Calculated results with some random noise added

| Formula | Space group | System | Functional | Remark | Result |
|---|---|---|---|---|---|
| m-HfO2 | - | In_Hf-Lu_Hf complex | approximate HSE06 | the host may rearrange around In_Hf–Lu_Hf(0) | complex binding energy, In_Hf(0) + Lu_Hf(0) → In_Hf–Lu_Hf(0) 1.2 eV |
| 4H-SiC | P63mc | As on Si's site next to B on C's site | approximate HSE06 | - | +1/0 transition level relative to the CBM (downward) 3.18 eV |